Estimated by a model fitted to DFT

{"compound": "I4/mmm WSi2(001) on I4/mmm CaO2(001)", "method": "ML-predicted r²SCAN+rVV10", "remark": "this method failed a lab check: work of separation", "ideal work of separation (W_sep) [J/m²]": 4.99}
{"compound": "Fm-3m Pt(100) on F-43m CdTe(110)", "method": "ML-predicted r²SCAN+rVV10", "remark": "this method failed a lab check: work of separation", "ideal work of separation (W_sep) [J/m²]": 2.15}
{"compound": "bismuth trifluoride (010)/scandium nitride (100)", "method": "ML-predicted r²SCAN+rVV10", "ideal work of separation (W_sep) [J/m²]": 0.79}
{"compound": "Fm-3m Ni(100) on P4/mmm BaNb4O6(001)", "method": "ML-predicted r²SCAN+rVV10", "ideal work of separation (W_sep) [J/m²]": 1.87}
{"compound": "Ga(010) on SiC(110) (zinc blende structure)", "method": "ML-predicted r²SCAN+rVV10", "remark": "this method failed its lab check", "separation work [J/m²]": 2.57}
{"compound": "NdGa₂(0001)/LaRh₂(110)", "method": "ML-predicted r²SCAN+rVV10", "ideal work of separation (W_sep) [J/m²]": 3.39}
{"compound": "Pa-3 RuS2(100) on Pm-3m SrTiO3(100)", "method": "ML-predicted r²SCAN+rVV10", "ideal work of separation (W_sep) [J/m²]": 0.93}
{"compound": "Fm-3m YSe(100) on F-43m NiMnSb(110)", "method": "ML-predicted r²SCAN+rVV10", "ideal work of separation (W_sep) [J/m²]": 1.53}